Source of all values: a machine-learned model estimating the named method's output, not calculations or measurements. Some random noise has been added.

Question: For RuAl(110)/Mo₂C(111) with O impurities at 1.2e15 cm⁻² between film and substrate (remark: not checked against measurements), what is the relaxed separation energy per unit area in ML-DFT (r2SCAN)? Answer: 1.6 J m-2.
Note that the ML-DFT (r2SCAN) relaxed work of separation (impurity left on the energetically preferred surface) for Cu(111)/Ti₂N(111) with P at a coverage of 3/4 ML between film and substrate (remark: not checked against measurements) is 1.5 J m-2.
In ML-DFT (r2SCAN), the dopant segregation energy (best interface site relative to the semiconductor interior, negative if the interface is preferred) associated with Sb at a site normally held by Si at the interface between Cu and Si(111) (remark: an idealized interface) is -0.9 eV.
Our ML-DFT (r2SCAN) estimate of the segregation energy (best interface site versus semiconductor bulk, negative values favour pile-up) for the Bi_Ge substitutional defect located at the Ge(110)/VGe₂ (CrSi2 type) boundary (remark: an idealized interface) is -1.21 eV.
Using ML-DFT (r2SCAN), we find that the segregation energy (final minus initial energy as the dopant leaves the semiconductor interior for the best interface site) for Te on the Si sublattice at the interface that Si(111) forms with Ir₂Si (remark: an idealized interface) is -1.9 eV.
The ML-hybrid DFT (HSE06) functional places the binding energy E_b for neutral defects (positive if bound) for a Cd–Sn defect pair (Cd_Ge–Sn_Si) in zinc-blende Si0.5Ge0.5 (ordered mixed crystal) at about 0.10 eV.
Applied to the Ag(111)/Ti₅Si₃(101̄0) interface with O at a dose of 1.4e15 cm^-2 (remark: this method has passed no lab check, and failed one on pairs that react), ML-r²SCAN+rVV10 gives the separation energy per unit area (after relaxation, impurity kept on the side that minimizes the energy) as about 0.78 J m-2.
